Learned estimates of DFT results:

Crystal & Space group & Case & Theory & Remark & Result \\
\hline
Au(100)/1L-ZrS$_{2}$ junction & - & - & ML-r2SCAN+rVV10 & - & work per unit area to rigidly separate the interface 0.73 J m-2 \\
Ba$_{2}$O & I4/mmm & - & ML-r²SCAN & - & E$_{f}$ -1.79 eV per atom \\
HgMnCaO$_{4}$ & P$\bar{1}$ & calculated at 300 K & ML-r²SCAN & - & lattice contribution to thermal conductivity in the isotopically pure limit 5.5 W m-1 K-1 \\
Zr5CTl3 & P63/mcm & Zr migration by the vacancy mechanism, path: the easiest & ML-r2SCAN on a learned potential's paths & - & migration energy 1.79 eV \\
amorphous SiO2/HfO2 with an oxide layer of 50% Ta and 50% Tm & - & - & ML-r²SCAN & a learned potential made the glass; this method failed a lab check; the HfO2 is largely crystalline & threshold voltage shift -0.083 V \\
SnIn$_{3}$Mn$_{2}$Ba$_{4}$ & R3 & (11$\bar{2}$0) surface plane & ML-r²SCAN & - & surface energy σ 0.56 J m-2 \\
interface of SiGe (Ge fraction 0.875) with Zn$_{0.4375}$Cd$_{0.1875}$Mg$_{0.375}$S, pseudomorphic on InP(110) & - & - & ML-HSE06 + spin-orbit coupling & this method failed a lab check & CBO (Zn$_{0.4375}$Cd$_{0.1875}$Mg$_{0.375}$S − Si$_{0.125}$Ge$_{0.875}$) 0.35 eV \\
amorphous Sb$_{40}$Si$_{16}$Te$_{44}$ & - & - & ML-r2SCAN+D3 & a learned potential made the glass & energy of formation per atom 0.06 eV per atom \\